According to ML-r2SCAN with HSE06 band edges, the interface between NbNi₃ and InGaP₂(001) (remark: this method failed a lab check) has an electron barrier of 0.8 eV.
At the ML-r2SCAN with HSE06 band edges level, the interface between YPd₃ and H-terminated diamond(110) (remark: this method failed a lab check) shows an electron barrier of 4.5 eV.
According to ML-r2SCAN with HSE06 band edges, the interface between iridium and H-terminated diamond(001) (remark: this method failed a lab check) has an electron barrier of 4.9 eV.
At the ML-r2SCAN with HSE06 band edges level, ZrGe on Ge(111) (remark: this method failed a lab check) shows an electron barrier of 0.5 eV.
According to ML-r2SCAN with HSE06 band edges, the interface between Ti₂Pd and β-Ga₂O₃(010) (remark: this method failed a lab check) has an electron barrier of 0.1 eV.
At the ML-r2SCAN with HSE06 band edges level, the interface between scandium phosphide and diamond(111) (remark: this method failed a lab check) shows an electron barrier of 4.1 eV.
At the ML-r2SCAN with HSE06 band edges level, the interface between Nb₃Os and Ga₂AsP(001) (remark: this method failed a lab check) shows an electron barrier of 0.9 eV.
At the ML-r2SCAN with HSE06 band edges level, the interface between Nb₃Pt and zinc oxide (0001̄) (remark: this method failed a lab check) shows an electron barrier of 0.2 eV.
At the ML-r2SCAN with HSE06 band edges level, the interface between PdCoO₂ and aluminum nitride (0001̄) (remark: this method failed a lab check) shows an electron barrier of 4.2 eV.
According to ML-r2SCAN with HSE06 band edges, the interface between HfZn₂ and germanium(001) (remark: this method failed a lab check) has an electron barrier of 0.4 eV.
At the ML-r2SCAN with HSE06 band edges level, PdSn on Si(111), with segregated Zr (remark: this method failed a lab check) shows an electron barrier of 0.5 eV.
According to ML-r2SCAN with HSE06 band edges, MoPt2Si3 on InAlAs2(110) (remark: this method failed a lab check) has an electron barrier of 0.6 eV.
According to ML-r2SCAN with HSE06 band edges, the interface between hafnium carbide and silicon(001) (remark: this method failed a lab check) has an electron barrier of 0.3 eV.
At the ML-r2SCAN with HSE06 band edges level, RuZn3 on 6H-SiC(0001) (remark: this method failed a lab check) shows an electron barrier of 1.3 eV.
According to ML-r2SCAN with HSE06 band edges, the interface between LaGa₂ and InGaAs₂(110) (remark: this method failed a lab check) has an electron barrier of -0.2 eV.
At the ML-r2SCAN with HSE06 band edges level, the interface between YAg and diamond(111) (remark: this method failed a lab check) shows an electron barrier of 4.2 eV.